Machine-learning estimates, not calculations

We ran estimated r²SCAN+rVV10 on a film of body-centered cubic Na(100) on orthorhombic GeSe(100) (remark: this method failed a lab check: work of separation) and found that its work of separation (WoS) is 0.7 J m-2.